| formula | theory | remark | density [g cm⁻³] |
|---|---|---|---|
| Fe0.42Co0.37Si0.14Zr0.07 glass | ML-DFT-r2SCAN | a learned potential made the glass | 7.55 |
| amorphous In0.28Ca0.25Si0.24Se0.23 | ML-r2SCAN+rVV10 | a learned potential made the glass | 4.31 |
| amorphous B0.37Li0.34Al0.29O1.16 | ML-r2SCAN+rVV10 | a learned potential made the glass | 2.35 |
| amorphous Fe65La19Sn16 | ML-DFT-r2SCAN | a learned potential made the glass | 7.13 |
| amorphous Hf51Al49 oxynitride with 14% N | ML-r2SCAN+rVV10 | a learned potential made the glass | 7.02 |
| amorphous Si0.4Ag0.33Te0.27 | ML-r2SCAN+rVV10 | a learned potential made the glass | 5.85 |
| amorphous silicon strontium aluminum oxynitride (Sr/(Si+Sr+Al) = 0.43, Al/(Si+Sr+Al) = 0.09, N/(N+O) = 0.44) | ML-r2SCAN+rVV10 | a learned potential made the glass | 3.70 |
| amorphous Zr0.59Hf0.34La0.07O1.96 | ML-r2SCAN+rVV10 | a learned potential made the glass | 6.90 |
| amorphous Ge0.65Sn0.26As0.09 | ML-r2SCAN+rVV10 | a learned potential made the glass | 5.75 |
| Zr0.47Ti0.35Cu0.1Nb0.08 glass | ML-DFT-r2SCAN | a learned potential made the glass | 6.21 |
| amorphous Co66Ga34 oxynitride with 23% N | ML-r2SCAN+rVV10 | a learned potential made the glass | 5.39 |
| amorphous Ga0.47Sn0.47Zn0.06O1.7 | ML-r2SCAN+rVV10 | a learned potential made the glass | 6.05 |
| amorphous Si0.55Se0.45 | ML-r2SCAN+rVV10 | a learned potential made the glass | 3.18 |
| amorphous Si41Hf30Al29 oxide | ML-r2SCAN+rVV10 | a learned potential made the glass | 4.65 |
| amorphous Nb0.43Ti0.36Bi0.21O2.11 | ML-r2SCAN+rVV10 | a learned potential made the glass | 5.31 |
| amorphous Se0.53S0.24Sb0.15Sn0.08 | ML-r2SCAN+rVV10 | a learned potential made the glass | 4.38 |